Estimated by a model fitted to DFT

1. I41/amd YSi2(103) on P42/mnm CoF2(100): ML-predicted r2SCAN+rVV10 (remark: this method failed a lab check: work of separation) work of separation (WoS) 1.1 J m⁻²